{"compound": "Ag(110) [Fm-3m]/Y2Ti2O7(110) [Fd-3m] interface", "method": "ML-r2SCAN+rVV10 with HSE06 band edges", "remark": "this method failed a lab check", "electron barrier [eV]": 0.79}